ML estimates for materials that may not exist

| compound | symmetry | theory | ε2 at 1.25 eV excluding the intraband (Drude) term |
|---|---|---|---|
| Sc4TiTe4Se12 | P4mm | ML-r2SCAN meta-GGA | 8.9 |
| Co4 Hf1 P2 | Cmmm | ML-r2SCAN meta-GGA | 32.2 |